Estimates for ideal, clean interfaces

SnO2-terminated BaSnO3(001)–RuAl(110) interface by ML-estimated r2SCAN+rVV10 (remark: this method failed a lab check: a work of adhesion's change between two substrates) -> work of interfacial separation per unit area 2.18 J m⁻²
Fm-3m Ag(111) deposited on F-43m BAs(110) by ML-estimated r2SCAN+rVV10 (remark: this method failed a lab check: work of separation) -> interface separation energy 1.28 J m⁻²
Pmn21 Cu2CdSiS4(110) on Pmn21 Cu2MgSiSe4(110) by ML-estimated r2SCAN+rVV10 -> interface separation energy 0.88 J m⁻²
Pm-3m TmTl(111) deposited on R-3 MgTiO3(0001) by ML-estimated r2SCAN+rVV10 (remark: this method failed a lab check: work of separation) -> interface separation energy 2.19 J m⁻²
Pm-3m ThTe(100) deposited on I4/mmm Bi2O2Te(101) by ML-estimated r2SCAN+rVV10 (remark: this method failed a lab check: work of separation) -> interface separation energy 3.57 J m⁻²
C2/m NbTe2(20-1) deposited on Pm-3m ZrRu(110) by ML-estimated r2SCAN+rVV10 -> interface separation energy 2 J m⁻²
P4_2/mnm IrO2(110) deposited on Pm-3m ScRh3(100) by ML-estimated r2SCAN+rVV10 -> interface separation energy 3.79 J m⁻²
Fm-3m Ir2P(110) deposited on I-42m Ag2ZnSnS4(001) by ML-estimated r2SCAN+rVV10 (remark: this method failed a lab check: work of separation) -> interface separation energy 1.6 J m⁻²
BaO(110)–Rh(001) interface by ML-estimated r2SCAN+rVV10 (remark: this method failed a lab check: a work of adhesion's change between two substrates) -> work of interfacial separation per unit area 1.55 J m⁻²
Pm-3m NbIr3(100) deposited on I4_1/amd HfSiO4(101) by ML-estimated r2SCAN+rVV10 (remark: this method failed a lab check: work of separation) -> interface separation energy 2.15 J m⁻²
Fm-3m ScSb(100) deposited on P-3m1 SrZn2P2(0001) by ML-estimated r2SCAN+rVV10 (remark: this method failed a lab check: work of separation) -> interface separation energy 0.79 J m⁻²
P63/mcm Y5Si3(0001) on Pm-3m VTc(111) by ML-estimated r2SCAN+rVV10 -> interface separation energy 3.65 J m⁻²
Pnma LaCrO3(100) deposited on Cmc2_1 Bi2GeO5(100) by ML-estimated r2SCAN+rVV10 -> interface separation energy 2.19 J m⁻²
Pnma PdSi(101) deposited on P4/mbm RbAlF4(100) by ML-estimated r2SCAN+rVV10 (remark: this method failed a lab check: work of separation) -> interface separation energy 0.36 J m⁻²
R-3m PdCoO2(0001) deposited on Fd-3m YNi2(111) by ML-estimated r2SCAN+rVV10 -> interface separation energy 5.01 J m⁻²
P2_13 CoSi(111) deposited on P-3m1 SnS2(0001) by ML-estimated r2SCAN+rVV10 (remark: this method failed a lab check: work of separation) -> interface separation energy 2 J m⁻²
Im-3m Na(100) deposited on P-3m1 BaMg2P2(10-11) by ML-estimated r2SCAN+rVV10 (remark: this method failed a lab check: work of separation) -> interface separation energy 0.47 J m⁻²
Fm-3m HfO2(111) on Pnnm OsAs2(010) by ML-estimated r2SCAN+rVV10 -> interface separation energy 0.81 J m⁻²
R-3m TlErS2(0001) on P-421m BaS3(001) by ML-estimated r2SCAN+rVV10 -> interface separation energy 0.22 J m⁻²
Pnma NdRhO3(001) on Pnma SrHfO3(001) by ML-estimated r2SCAN+rVV10 -> interface separation energy 3.23 J m⁻²
Fm-3m Al(100) deposited on R-3m HgIn(01-12) by ML-estimated r2SCAN+rVV10 -> interface separation energy 1.34 J m⁻²
P6_3/mmc Zr(10-11) deposited on Cmcm HfGe2(021) by ML-estimated r2SCAN+rVV10 -> interface separation energy 3.44 J m⁻²
I4/mmm Pt2Si(100) deposited on Cmce Bi2TeO6(010) by ML-estimated r2SCAN+rVV10 (remark: this method failed a lab check: work of separation) -> interface separation energy 1.61 J m⁻²
Fm-3m TaC(100) deposited on Fm-3m Li2S(110) by ML-estimated r2SCAN+rVV10 (remark: this method failed a lab check: work of separation) -> interface separation energy 0.68 J m⁻²